Estimates, from a fitted model

Columns: ML-estimated band gap [electron-volts]; ML-estimated volume per atom [Å³ per atom]
Na2Sn2Mn3S8: 1.83 22.3
As0.173Ga0.79In0.21Sb0.827: 0.55 28.5
Hf0.5Si0.5S2 (P-3m1, No. 164): 2.69 21.9
Ca2MnGe2O7: 3.70 13.75
Cs2Se (dicesium selenide): 3.26 44.1
MgCaSO: 4.82 16.52
Ag0.7Na0.3Zr2As3O12: 4.46 15.28
Ga0.31Bi1.69Se3: 0.63 27.6